Approximate values: calculated results with some random noise added.

In the approximate r2SCAN+rVV10 with HSE06 band edges description of tetragonal HfO$_2$ (100) deposited on X$_1$-La$_2$SiO$_5$ (100), the conduction offset (film less substrate) is -0.45 eV.
Using approximate r²SCAN, we find that the partition energy (inside In0.5Al0.5As less inside In0.5Ga0.5As) for In$_{0.5}$Al$_{0.5}$As on In$_{0.5}$Ga$_{0.5}$As(001) with Cu incorporated interstitially at the interface (1.44×10¹⁴ atoms/cm²) is about 0.03 eV.
For the electron barrier for a hexagonal Mo$_2$GaC (0001)/orthorhombic MoO$_3$ (100) stack (remark: this method failed a lab check: a barrier's change between two metals on one substrate), the approximate r2SCAN+rVV10 with HSE06 band edges value is 0.02 eV.
Note on Ca on Y's site next to a vacancy of O in cubic Y2O3 (Ia-3): binding energy (positive if they attract) (Ca_Y(-1) + v_O(+2) → Ca_Y–v_O(+1)) with approximate r²SCAN is about 0.87 eV.
For reference, the approximate HSE06 with spin–orbit coupling hole barrier from the first layer into the second for the junction between In$_x$Ga$_{1-x}$P (x = 0.875) and In$_x$Al$_{1-x}$As (x = 0.625) (substrate: InP(110)) is about -0.33 eV.
Based on approximate r2SCAN+rVV10 with HSE06 band edges, the hole barrier from the lower sheet into the upper for a vertical MoSi$_2$N$_4$/GeSe heterostructure of monolayers (remark: this method failed a lab check: barrier for holes) is estimated at 0.94 eV.
Approximate HSE | the $\mathrm{C_{As}}$–$\mathrm{O_{As}}$ center in AlAs | binding energy (positive if they attract) (between neutral defects) | about 2.2 eV
Turning to a film of bcc Ta (111) on orthorhombic BiTi$_8$O$_7$ (010), the approximate r2SCAN+rVV10 work of separation amounts to 2.45 J/m².
The approximate r²SCAN transition level above valence band (+1/0) for $\mathrm{F_{i}}$ in monoclinic HfO$_2$ (remark: F_i(+1) can rearrange into a lower defect; the host may rearrange around F_i(0); F_i can rearrange into a lower defect) is -0.4 eV.
The short answer is that the approximate r²SCAN segregation energy (from the interior of Si) for Be in place of Ge or Si at the interface of Si0.5Ge0.5 on Si(110) (0.6×10¹⁴ per cm²) (remark: the alloy is an ordered stand-in) is -0.55 eV.
Estimated electron barrier for a film of TaV$_2$ on SiGe (110) (remark: this method failed its lab check) (approximate r2SCAN with HSE06 band edges): about 1.0 eV.
Note that the approximate HSE binding energy (positive if they attract) (between neutral defects) for the $\mathrm{Al_{Y}}$–$\mathrm{V_{Y}}$ center in bixbyite Y$_2$O$_3$ (remark: the host may rearrange around Al_Y–v_Y(0)) is about 1.38 eV.
The binding energy (positive if they attract) (Ga_Al(0) + Si_Al(+1) → Ga_Al–Si_Al(+1)) for Ga on Al's site next to Si on Al's site in wurtzite AlN (P63mc), according to approximate HSE, is -0.01 eV.
Question: For a vertical MoS$_2$/PdSe$_2$ heterostructure of monolayers, what is the electron barrier from the lower sheet into the upper in approximate r2SCAN+rVV10 with HSE06 band edges? Answer: about -1.24 eV.
Turning to a vertical MgAl$_2$S$_4$/Mo$_x$W$_{1-x}$S$_2$ (x = 0.5) heterostructure of monolayers (remark: this method failed a lab check: barrier for holes), the approximate r2SCAN+rVV10 with HSE06 band edges hole barrier from the lower sheet into the upper amounts to about 0.05 eV.
The approximate HSE functional places the migration barrier (along [0 0 1]) for In migration by the interstitial mechanism in SnO2 (P42/mnm, rutile, charge +3) at 0.68 eV.
